Machine-learning estimates, not calculations

## α-SnO [P4/nmm], Fe on Sn's site next to Mg on Sn's site
estimated DFT-HSE06 results
complex binding energy (Fe_Sn[+] + Mg_Sn[0] -> (Fe_Sn-Mg_Sn)[+], positive if bound): 0.18 eV

## 3C-SiC, nitrogen-on-carbon substitution next to an interstitial lithium atom
ML-predicted DFT-HSE06 results
complex binding energy (E_F at midgap, positive if bound): -0.56 eV

## rutile SnO2 [P42/mnm, no. 136], carbon-on-tin substitution next to a lanthanum-on-tin substitution
ML-estimated DFT-HSE06 results
complex binding energy (E_F at the VBM, positive if bound): 1.44 eV

## alpha-Al2O3 [R-3c, no. 167], gallium-on-oxygen substitution next to an interstitial carbon atom
ML-predicted DFT-HSE06 results
complex binding energy (neutral pair from neutral constituents, positive if bound): 2.91 eV

## cubic GaAs, hafnium-on-gallium substitution next to a tin-on-gallium substitution
ML-predicted DFT-HSE06 results
complex binding energy (Hf_Ga[+] + Sn_Ga[+] + 2 e⁻ -> (Hf_Ga-Sn_Ga)[0], positive if bound): -0.26 eV

## ferroelectric orthorhombic HfO2, selenium-on-oxygen substitution next to an interstitial hydrogen atom
surrogate DFT-HSE06 results
complex binding energy (Se_O[2−] + H_i[−] -> (Se_O-H_i)[3−], positive if bound): 0.49 eV

## cubic ZnSe, aluminum-on-zinc substitution next to a missing zinc atom
surrogate DFT-HSE06 results
complex binding energy (neutral pair from neutral constituents, positive if bound): 2.39 eV

## InGaZnO4 [P2/m, no. 10], titanium-on-zinc substitution next to a titanium-on-zinc substitution, ordered mixed crystal
estimated DFT-HSE06 results
complex binding energy (Ti_Zn[2+] + Ti_Zn[2+] -> (Ti_Zn-Ti_Zn)[4+], positive if bound): -0.99 eV

## zinc-blende CdTe, indium-on-cadmium substitution next to an interstitial chromium atom
ML-estimated DFT-HSE06 results
complex binding energy (In_Cd[+] + Cr_i[+] -> (In_Cd-Cr_i)[2+], positive if bound): -0.22 eV

## ZrSiO4 [I41/amd, no. 141], nitrogen-on-oxygen substitution next to a nitrogen-on-oxygen substitution
ML-estimated DFT-HSE06 results
complex binding energy (N_O[−] + N_O[−] -> (N_O-N_O)[2−], positive if bound): -0.36 eV

## rhombohedral LaAlO3 [R-3c, no. 167], copper-on-aluminum substitution next to an interstitial beryllium atom
ML-DFT-HSE06 results
complex binding energy (Cu_Al[−] + Be_i[2+] -> (Cu_Al-Be_i)[+], positive if bound): 0.94 eV

## wurtzite ZnO [P63mc, no. 186], carbon-on-zinc substitution next to an antimony-on-zinc substitution
surrogate DFT-HSE06 results
complex binding energy (E_F at midgap, positive if bound): -0.45 eV

## Ge-I, substitutional tin dopant next to an interstitial fluorine atom
ML-DFT-HSE06 results
complex binding energy (Sn_Ge[0] + F_i[+] -> (Sn_Ge-F_i)[+], positive if bound): -0.02 eV

## C [Fd-3m, no. 227], interstitial fluorine atom next to an interstitial hydrogen atom
estimated DFT-HSE06 results
complex binding energy (E_F at the VBM, positive if bound): 2.63 eV

## m-ZrO2, aluminum-on-zirconium substitution next to a phosphorus-on-oxygen substitution
ML-estimated DFT-HSE06 results
complex binding energy (Al_Zr[−] + P_O[3+] -> (Al_Zr-P_O)[2+], positive if bound): 2.88 eV

## 2H-WSe2, carbon-on-tungsten substitution next to an interstitial nickel atom
surrogate DFT-HSE06 results
complex binding energy (C_W[−] + Ni_i[+] -> (C_W-Ni_i)[0], positive if bound): 1.1 eV

## α-quartz SiO2 [P3221, no. 154], carbon-on-silicon substitution next to an interstitial chromium atom
ML-DFT-HSE06 results
complex binding energy (E_F at midgap, positive if bound): 1.08 eV

## wurtzite AlN [P63mc], C on N's site next to W on Al's site
estimated DFT-HSE06 results
complex binding energy (neutral pair from neutral constituents, positive if bound): 3.7 eV

## α-quartz GeO2 [P3121], Al on Ge's site next to interstitial Cu
ML-estimated DFT-HSE06 results
complex binding energy (E_F at the CBM, positive if bound): -0.21 eV

## alpha-GaN, scandium-on-gallium substitution next to an interstitial chromium atom
estimated DFT-HSE06 results
complex binding energy (E_F at the VBM, positive if bound): 0.27 eV

## β-Ga2O3, molybdenum-on-gallium substitution next to an interstitial hydrogen atom
ML-predicted DFT-HSE06 results
complex binding energy (Mo_Ga[2+] + H_i[+] -> (Mo_Ga-H_i)[3+], positive if bound): -0.72 eV

## rock-salt MgO, chlorine-on-oxygen substitution next to an interstitial iron atom
ML-estimated DFT-HSE06 results
complex binding energy (E_F at the CBM, positive if bound): 0.24 eV

## β-Si3N4 [P63/m, no. 176], lutetium-on-silicon substitution next to a tantalum-on-silicon substitution
ML-predicted DFT-HSE06 results
complex binding energy (Lu_Si[−] + Ta_Si[0] -> (Lu_Si-Ta_Si)[−], positive if bound): 0.29 eV

## 2H-WS2 [P63/mmc, no. 194], carbon-on-sulfur substitution next to a titanium-on-tungsten substitution
ML-DFT-HSE06 results
complex binding energy (neutral pair from neutral constituents, positive if bound): 0.3 eV

## diamond cubic Si, substitutional antimony dopant next to an interstitial manganese atom
estimated DFT-HSE06 results
complex binding energy (E_F at the VBM, positive if bound): -0.63 eV

## zinc-blende ZnS [F-43m, no. 216], niobium-on-zinc substitution next to a scandium-on-zinc substitution
ML-predicted DFT-HSE06 results
complex binding energy (neutral pair from neutral constituents, positive if bound): 0.8 eV

## HfZrO4 [Pc], interstitial Hf next to interstitial Li, an ordered alloy
ML-DFT-HSE06 results
complex binding energy (Hf_i[2+] + Li_i[+] -> (Hf_i-Li_i)[3+], positive if bound): -0.08 eV

## tetragonal SrTiO3, beryllium-on-titanium substitution next to a missing strontium atom
ML-estimated DFT-HSE06 results
complex binding energy (Be_Ti[2−] + V_Sr[2−] -> (Be_Ti-V_Sr)[4−], positive if bound): -0.18 eV

## zinc-blende GaP [F-43m, no. 216], missing phosphorus atom next to an interstitial vanadium atom
estimated DFT-HSE06 results
complex binding energy (V_P[+] + vanadium_i[+] -> (V_P-vanadium_i)[2+], positive if bound): 1.02 eV

## BN [F-43m, no. 216], lanthanum-on-boron substitution next to a magnesium-on-boron substitution
ML-DFT-HSE06 results
complex binding energy (La_B[2+] + Mg_B[0] -> (La_B-Mg_B)[2+], positive if bound): 1.56 eV

## zinc-blende Si0.5Ge0.5, nitrogen-on-silicon substitution next to a nitrogen-on-silicon substitution, ordered mixed crystal
estimated DFT-HSE06 results
complex binding energy (N_Si[−] + N_Si[0] -> (N_Si-N_Si)[−], positive if bound): 0.54 eV

## molybdenite (MoS2) [P63/mmc, no. 194], chlorine-on-sulfur substitution next to a fluorine-on-sulfur substitution
ML-DFT-HSE06 results
complex binding energy (E_F at midgap, positive if bound): 0.31 eV